Surrogate-model predictions

Q: What does ML-HSE06 give for Ta at a site normally held by Ga as a nearest neighbour of the Mn_Ga substitutional defect in wurtzite GaN (P63mc) (remark: shallow levels aren't counted)?
A: The transition level above valence band (+2/+1) is 0.73 eV.

Task: estimate the ML-estimated HSE06 result for the F-on-O substitution and substitutional In on the La site on neighbouring sites in hexagonal La2O3 (P-3m1) (remark: shallow levels aren't counted).
Answer: charge transition level (+1/-1) below the conduction band minimum 0.82 eV